Surrogate-model predictions

Within surrogate r2SCAN, Vac_Ta-mediated Te_Ta diffusion in cubic TaC (Fm-3m) (rock-salt) is found to have a migration barrier of 4.95 eV.
The Sn_Ga–Se_O pair in monoclinic InGaZnO4 (P2/m) (an ordered alloy) was studied in ML-estimated HSE06, where its complex binding energy (Fermi energy at mid-gap, positive means attraction) equals -0.07 eV.
Within ML-predicted r2SCAN, Mn_i diffusion in hexagonal Si3N4 (P63/m) (β-phase, +3 charge state) is found to have a migration barrier of 0.26 eV.
The Cd_Al–B_Al pair in sapphire (Al2O3) was studied in ML-predicted HSE06, where its complex binding energy ((B_Al-Cd_Al)[3−] from B_Al[2−] + Cd_Al[1−], positive means attraction) equals -0.18 eV.